# Output of a DFT surrogate for real and hypothetical materials (not first-principles results)

With ML-r²SCAN+rVV10, we obtain for an orthorhombic barium germanate (001)/tetragonal zirconia(001) junction an interface dipole of -2.2 eV.
Calculations on a tetragonal Cu$_2$HgGeS$_4$(001)/kesterite Cu$_2$ZnGeTe$_4$(001) junction with ML-r²SCAN+rVV10 yield an interface dipole of -0.3 eV.
Calculations on a monoclinic bismuth dioxide (001)/cubic barium stannate (100) junction with ML-r²SCAN+rVV10 yield an interface dipole of 0.1 eV.
Calculations on a monoclinic Ba$_3$As$_{14}$(011)/zircon-type hafnium silicate (101) junction with ML-r²SCAN+rVV10 yield an interface dipole of 0.4 eV.
Calculations on Fm-3m CaO(100) on Fm-3m KCl(100) with ML-r²SCAN+rVV10 yield an interface dipole of 0.1 eV.
Calculations on a tetragonal NbPd$_3$(112)/PbFCl-type barium hydride bromide (001) junction with ML-r²SCAN+rVV10 yield an interface dipole of 1.0 eV.
With ML-r²SCAN+rVV10, we obtain for a tetragonal Nb$_5$Se$_4$(100)/tetragonal Sr$_2$ZnN$_2$(001) junction an interface dipole of 2.3 eV.
Calculations on a cubic hafnium nitride (100)/M'-GdTaO$_4$(010) junction with ML-r²SCAN+rVV10 yield an interface dipole of -1.2 eV.
Calculations on a tetragonal molybdenum dioxide (101)/monoclinic Ga$_4$GeO$_8$(001) junction with ML-r²SCAN+rVV10 yield an interface dipole of -1.9 eV.
With ML-r²SCAN+rVV10, we obtain for a trigonal zirconium disulfide (0001)/rhombohedral ZnPdF$_6$(11$\bar{2}$0) junction an interface dipole of -1.0 eV.
Calculations on a rhombohedral MgPSe$_3$(0001)/tetragonal NaMgAs(101) junction with ML-r²SCAN+rVV10 yield an interface dipole of 0.6 eV.
With ML-r²SCAN+rVV10, we obtain for Ia-3 Gd2O3(110) on Pm-3m BaSnO3(100) an interface dipole of -1.1 eV.